Compound, Symmetry, Functional, Magnetic moment [μB/atom]
Ti3HgC2, P63/mmc, ML-DFT-r2SCAN, 0.00
Mg₁₆O₁₃S₃, P6₃/mmc, ML-DFT-r2SCAN, 0.00